Formula & Symmetry & Method & Hole density-of-states effective mass [m₀] \\
\hline
KCaPN$_2$O$_5$ & P$\bar{1}$ & ML-r2SCAN+rVV10 & 9.2 \\
Ba$_2$GdUO$_6$ & Fm$\bar{3}$m & ML-r²SCAN & 28.7 \\
Cu$_2$SnGeTe$_2$S$_2$ & Fmm2 & ML-r²SCAN & 0.99 \\
CsInCr$_2$O$_8$ & P3$_2$ & ML-r²SCAN & 12.6 \\
Al$_2$RuO$_5$ & P$\bar{1}$ & ML-r²SCAN & 8.6 \\
YCu$_2$Pb$_2$O$_6$ & P2$_1$/m & ML-r²SCAN & 3.91 \\
SrLaMnGaO$_6$ & P1 & ML-r2SCAN+U & 3.61 \\
LaSn$_3$NbW$_3$O$_{16}$ & P1 & ML-r²SCAN & 4.1 \\
AsTe$_3$ & P$\bar{1}$ & ML-r²SCAN & 1.54 \\
Cs$_3$K$_3$Bi$_4$O$_7$ & P2/c & ML-r²SCAN & 1.35 \\
LuAgTe$_2$ & P$\bar{3}$m1 & ML-r2SCAN+rVV10 & 0.65 \\
Na$_3$Y$_3$TeS$_8$ & R$\bar{3}$m & ML-r²SCAN & 4.0 \\
MnAlSO$_4$ & Imma & ML-r2SCAN+U & 4.2 \\
MnIn$_2$O$_5$ & Pnma & ML-r²SCAN & 5.5 \\
Ba$_2$PtPuO$_6$ & C2/m & ML-r²SCAN & 2.89 \\
C7H7IN2O3 & P-1 & ML-r2SCAN+rVV10 & 6.2 \\